Surrogate-model predictions

cubic CsBr(110) on a tetragonal SrO$_2$(001) substrate
functional: ML-predicted r2SCAN+rVV10
interfacial work of separation: 0.3 J m-2

trigonal CaI$_2$(0001) on a cubic InAs(111)A substrate
functional: ML-predicted r2SCAN+rVV10
interfacial work of separation: 0.2 J m-2

tetragonal W$_2$B(211) on a tetragonal Mo$_2$N(100) substrate
functional: ML-predicted r2SCAN+rVV10
interfacial work of separation: 4.3 J m-2

cubic Cr(100) on a hexagonal Ru(10$\bar{1}$0) substrate
functional: ML-predicted r2SCAN+rVV10
interfacial work of separation: 4.4 J m-2